Estimated by a model fitted to DFT

* tetragonal Mo₅Si₃(110)/CsCl-type TbZn(100) stack: ML-r2SCAN+rVV10 work of separation (WoS) 3.53 J/m²
* Pmmn Cu3Sn(001) on P6/mmm LaCu2(0001): ML-r2SCAN+rVV10 work of separation (WoS) 2.26 J/m²
* chalcopyrite AgAlTe₂(101)/cubic GeTe(111) stack: ML-r2SCAN+rVV10 work of separation (WoS) 0.46 J/m²
* Fm-3m InTe(100) on P6/mmm SrPd5(10-10): ML-r2SCAN+rVV10 work of separation (WoS) 2.17 J/m²